Estimates, from a fitted model

ML-estimated E_g [eV]:
KBiTe2: 0.58
Ca6Fe(CN2)2N3: 1.9
Se2P2O9: 4.9
Cs2CdBr1.75Cl2.25: 4.4
NaGaSn3Te8: 0.80
MgAl0.08Ga1.92O4: 5.5
NiW0.98S0.02O4: 2.9
Cs3CeCu3S6: 1.5
Na2In2SnS6: 2.6
Ge0.32Sr0.68Se: 2.1
BaSrCuWO6: 2.4
Lu0.94Eu0.06PO4: 8.5
NaCe3SiS7: 2.5
Fe(GaO3)2: 2.0
Tl1.8Cs0.2In2SeS3: 2.2
Sn0.8Ca0.2Se: 0.76